| Compound | Symmetry | Case | Theory | E_form [eV] |
|---|---|---|---|---|
| SrAu2As4 | Fddd | neutral Au vacancy, Au-rich | ML-r²SCAN+rVV10 | 0.79 |
| K2(H3VO4)(WO4) | Pc, No. 7 | neutral Vac_O defect, oxygen-rich environment | ML-DFT-HSE06 | 2.39 |
| LaFeO3 | Pnma, No. 62 | neutral V_Fe defect, iron-rich environment | ML-r²SCAN+U | 6.56 |
| ZnGa2GeAs4 | I-4, No. 82 | neutral V_As defect, arsenic-rich environment | ML-r²SCAN+rVV10 | 2.86 |
| TaPd3 | I4/mmm, No. 139 | neutral V_Pd defect, palladium-rich environment | ML-DFT-r2SCAN | 2.11 |
| Cd2CuTeO6 | R-3, No. 148 | neutral V_O defect, oxygen-rich environment | ML-DFT-r2SCAN | 2.61 |
| Mg4Zr3O10 | I4/mmm | neutral Zr vacancy, Zr-rich | ML-DFT-r2SCAN | 14.90 |
| ordered Sr0.25Ba1.75CuPbO6 | Pm, No. 6 | neutral V_O defect, oxygen-rich environment | ML-DFT-r2SCAN | -0.21 |
| Mn2Ge2O5(WO3) | Cm, No. 8 | neutral V_O defect, oxygen-rich environment | ML-r²SCAN+U | 3.68 |
| Ba2AgBiS6 | Fm-3m | neutral S vacancy, S-rich | ML-DFT-r2SCAN | 0.03 |
| LaMgZn | P-62m, No. 189 | neutral V_Zn defect, zinc-rich environment | ML-DFT-r2SCAN | 1.06 |
| Mg2SiO4 | I4/mmm | neutral O vacancy, O-rich | ML-DFT-r2SCAN | 6.52 |
| Sc16Zn2C9S4N | P-3m1, No. 164 | neutral V_Zn defect, zinc-rich environment | ML-DFT-r2SCAN | 0.64 |
| KCa3VN4 | P-1, No. 2 | neutral Vac_N defect, nitrogen-rich environment | ML-DFT-r2SCAN | 3.45 |
| YTi2Ir3 | P4/mmm | neutral Y vacancy, Y-rich | ML-DFT-r2SCAN | 2.63 |
| Na4Li10Bi2WO7 | P63/m, No. 176 | neutral V_O defect, oxygen-rich environment | ML-DFT-r2SCAN | 6.20 |
| PdGeO4 | Cmmm, No. 65 | neutral V_O defect, oxygen-rich environment | ML-DFT-r2SCAN | 2.09 |
| ordered LiMg0.5Zn0.5P | I-42d, No. 122 | neutral V_P defect, phosphorus-rich environment | ML-DFT-r2SCAN | 3.78 |
| ordered Mg0.75Zn0.25Se | P-43m, No. 215 | neutral V_Se defect, selenium-rich environment | ML-DFT-r2SCAN | 4.32 |
| stillwellite-type LaSiBO5 | P31, No. 144 | neutral V_La defect, lanthanum-rich environment | ML-DFT-r2SCAN | 15.16 |
| Sr2PrSbO6 | P21/c, No. 14 | neutral V_Sb defect, antimony-rich environment | ML-DFT-r2SCAN | 11.75 |
| TiNb4FeS9 | P-4m2, No. 115 | neutral V_S defect, sulfur-rich environment | ML-r²SCAN+rVV10 | 3.45 |
| Y2CoOs3Ge4 | C222, No. 21 | neutral V_Y defect, yttrium-rich environment | ML-DFT-r2SCAN | 4.59 |
| SrBe2Se3 | Cc, No. 9 | neutral V_Se defect, selenium-rich environment | ML-DFT-HSE06 | 4.12 |
| La2SnPt6Au | P-3m1, No. 164 | neutral V_Sn defect, tin-rich environment | ML-DFT-r2SCAN | 2.08 |
| Ge3VSe6 | P6322 | neutral Se vacancy, Se-rich | ML-r²SCAN+rVV10 | 1.53 |
| Li3AsSe3 | P213, No. 198 | neutral V_As defect, arsenic-rich environment | ML-r²SCAN+rVV10 | 1.98 |
| LiHg2InTe4 | I-42m | neutral In vacancy, In-rich | ML-r²SCAN+rVV10 | 3.07 |
| Zr5Cu3 | P63/mcm | neutral Cu vacancy, Cu-rich | ML-DFT-r2SCAN | 1.28 |
| Fe6Co5Ga | Cm | neutral Co vacancy, Co-rich | ML-DFT-r2SCAN | 1.77 |
| Ca6AlCr3Si6O24 | C2/c, No. 15 | neutral V_Si defect, silicon-rich environment | ML-r²SCAN+U | 10.54 |
| Sc2AgO2 | I4/mmm, No. 139 | neutral V_Ag defect, silver-rich environment | ML-DFT-r2SCAN | 0.57 |